Estimates from a network trained on simulations for possibly hypothetical materials (not simulated directly):

RhTi2S4 (C2/m, no. 12)
functional: ML-LDA
compression modulus: 127 GPa

ordered CdSnSb0.5P1.5 (C2, no. 5)
functional: ML-r2SCAN+rVV10
compression modulus: 60 GPa